Rough figures, taken from calculations and perturbed at random

* baddeleyite-type HfO₂, Nb-vacancy pair (Nb_Hf–v_O): approximate HSE pairing energy for (Nb_Hf-v_O)³⁻ formed from Nb_Hf¹⁻ + v_O²⁻ (> 0 is attractive) 0.58 eV